A fitted model's guesses for materials that may not exist (not first-principles results):

glassy Y0.51P0.49Ox; ML-r²SCAN+rVV10 (remark: a learned potential made the glass); formation energy relative to the pure elements -3.22 eV atom⁻¹
glassy S0.69Sb0.31; ML-r²SCAN+rVV10 (remark: a learned potential made the glass); formation energy relative to the pure elements -0.11 eV atom⁻¹
glassy Hf0.89Zn0.11Ox; ML-r²SCAN+rVV10 (remark: a learned potential made the glass); formation energy relative to the pure elements -3.56 eV atom⁻¹
amorphous La72H28 at 2.238 g/cm³; ML-r²SCAN+rVV10 (remark: a learned potential made the glass); formation energy relative to the pure elements -0.21 eV atom⁻¹
amorphous Fe56Nb18Si16P10; ML-DFT-r2SCAN (remark: a learned potential made the glass); formation energy relative to the pure elements -0.19 eV atom⁻¹
glassy Si0.54Al0.36Zn0.1Ox; ML-r²SCAN+rVV10 (remark: a learned potential made the glass); formation energy relative to the pure elements -2.92 eV atom⁻¹
glassy Ta0.48Te0.41In0.11; ML-r²SCAN+rVV10 (remark: a learned potential made the glass); formation energy relative to the pure elements -0.11 eV atom⁻¹
glassy silicon-carbon (33 at.% Si and 67 at.% C, density 2.772 g/cm³); ML-r²SCAN+rVV10 (remark: a learned potential made the glass); formation energy relative to the pure elements 0.47 eV atom⁻¹